Surrogate-model predictions

Q: What does ML-r2SCAN+rVV10 give for LaRu2(110) on top of RbIO3(11-20) (remark: this method failed a lab check: work of separation)?
A: The ideal work of separation (W_sep) is 3 J m-2.

Q: What does ML-r2SCAN+rVV10 give for R-3m PdCoO2(0001) on I4/mcm Mo2B(101)?
A: The ideal work of separation (W_sep) is 5.2 J m-2.

Q: What does ML-r2SCAN+rVV10 give for Ba2BiSbO6(01-12) on top of SrS(100)?
A: The ideal work of separation (W_sep) is 0.7 J m-2.

Q: What does ML-r2SCAN+rVV10 give for R-3c InF3(0001) on Pnma BaI2(001)?
A: The ideal work of separation (W_sep) is 0.7 J m-2.

Task: estimate the ML-r2SCAN+rVV10 result for AlB2-type YSi2(10-10) on top of As2Te3(100) (remark: this method failed a lab check: work of separation).
Answer: ideal work of separation (W_sep) 0.4 J m-2

Task: estimate the ML-r2SCAN+rVV10 result for Cr2AlC(0001) on top of Pb2ZrTiO6(110) [perovskite (100)] (remark: this method failed a lab check: work of separation).
Answer: ideal work of separation (W_sep) 1.9 J m-2

Task: estimate the ML-r2SCAN+rVV10 result for NaYS2(10-14) on top of TlCl(110).
Answer: ideal work of separation (W_sep) 0.6 J m-2

Task: estimate the ML-r2SCAN+rVV10 result for NiCl2(0001) on top of CsBr(110).
Answer: ideal work of separation (W_sep) 0.2 J m-2